Machine-learning estimates, not calculations

[estimated HSE06] cassiterite (SnO2), Zr_Sn-Cu_i pair (remark: shallow levels aren't counted): transition level for +3/+2 relative to the VBM = 0.25 eV
[surrogate HSE06] 4H-SiC, Cl_i-K_i complex: pair binding energy (Cl_i(-1) + K_i(+1) → Cl_i–K_i(0)) = 0.89 eV
[estimated HSE06] wurtzite GaN, I_N substitutional defect and O at an interstitial site side by side: energy released by the reaction I_N(+2) + O_i(0) → I_N–O_i(+2) = 0.06 eV
[surrogate HSE06] α-Al2O3, As on O's site next to interstitial Co: reaction energy gain for As_O(+1) + Co_i(+2) → As_O–Co_i(+3) = 0.17 eV
[ML-HSE06] zinc-blende GaAs (space group F-43m), nearest-neighbor pair of a Co interstitial and Zn at a Ga site: energy lowering upon pairing, Zn_Ga(-1) + Co_i(+1) → Zn_Ga–Co_i(0) = 0.45 eV
[ML-estimated HSE06] InGaZnO4 (space group P2/m), Cd at a site normally held by Ga as a nearest neighbour of the Na_Ga substitutional defect, an ordered alloy: binding energy (Fermi level at the valence band's top) = 0.33 eV
[ML-estimated HSE06] HfZrO4 (space group Pc), Ta-on-Hf substitution directly beside Ti on the Hf sublattice, an ordered alloy: binding energy of the +3 complex = -0.07 eV
[ML-HSE06] monoclinic ZrO2, C at an O site next to a Re_Zr substitution (remark: shallow levels aren't counted): E(+1/0) − E_VBM = 2.88 eV
[ML-estimated HSE06] cubic In2O3, complex of substitutional As on the In sublattice and Zr at an In site: stabilization energy of the pair in As_In(+2) + Zr_In(+1) → As_In–Zr_In(+3) = -0.44 eV
[ML-predicted HSE06] CuAu-I ordered InGaAs2 (space group P-4m2), single B atom replacing In immediately neighbouring substitutional Mg on the Ga site, an ordered alloy: binding energy with pair and constituents neutral = 0.2 eV
[ML-predicted HSE06] monoclinic HfO2, substitutional Lu on the Hf site next to Fe substituting for Hf: binding energy (attraction positive) for Fe_Hf(-1) + Lu_Hf(-1) → Fe_Hf–Lu_Hf(-2) = -0.14 eV
[estimated HSE06] alpha-quartz SiO2 (space group P3221), Na_Si substitution paired with a F atom at an interstitial site: binding energy (positive if they attract) (Na_Si(+1) + F_i(0) → Na_Si–F_i(+1)) = 2.22 eV
[ML-HSE06] cubic diamond (C), As_C-Mn_i complex: binding energy of the +2 complex = -0.65 eV
[estimated HSE06] zinc-blende ZnSe, C at a Se site paired with In in place of one Zn atom: neutral-state association energy = 2.63 eV
[ML-estimated HSE06] silicon, F occupying one Si site and the Na interstitial side by side (remark: shallow levels aren't counted): CBM-referenced depth of ε(+2/+1) = 0.83 eV
[ML-predicted HSE06] wurtzite AlN, La_Al-N_i pair: binding energy for E_F pinned at the valence band's top = 0.23 eV